Estimated by a model fitted to DFT

Q: What does ML-r2SCAN+rVV10 give for orthorhombic HfSi(110) on top of rhombohedral InF3(10-14) (remark: this method failed a lab check: work of separation)?
A: The work of separation is 2.1 J/m².

Task: estimate the ML-r2SCAN+rVV10 result for tetragonal YB4(110) on top of fcc Au(100).
Answer: work of separation 3.1 J/m²

Task: estimate the ML-r2SCAN+rVV10 result for cubic YZn(110) on top of rhombohedral Zr3O(0001).
Answer: work of separation 2.9 J/m²

Q: What does ML-r2SCAN+rVV10 give for Ca(111) on a VB(111) (CrB type) substrate (remark: this method has passed no lab check, and failed one on pairs that react)?
A: The work of separation is 2.4 J/m².